Machine-learning estimates for possibly hypothetical materials:

AgPF6 (No. 148) | ML-DFT (r2SCAN) | low-frequency dielectric constant: 4.99
ordered CsGe0.5Sn0.5Te2 (No. 70) | ML-r2SCAN+rVV10 and PBEsol+U | low-frequency dielectric constant: 11.6
Mg3Be3Se2S4 (No. 4), (101)-oriented surface, from the bulk band edges | ML-hybrid DFT (HSE06) | E_vac − E_VBM: 6.89 eV
Ni2FeS3 (No. 9) | ML-DFT (r2SCAN) | predicted energy band gap: 0.00 eV
Cs3NaHg3Br10 (No. 8), (021)-oriented surface | ML-r2SCAN+rVV10 | surface energy σ: 0.21 J/m^2
MgO, In(Mg) center | ML-DD-RSH-CAM (remark: further charges may be stable) | (0/+) level relative to the valence band maximum: 7.48 eV
amorphous Si46La28Al26 oxynitride with 29% N | ML-DFT (r2SCAN) (remark: a learned potential made the glass) | total dielectric constant (electronic + ionic): 12.7
Sc2ZrGa4 (No. 71) | ML-DFT (r2SCAN) | plasma frequency: 3.45 eV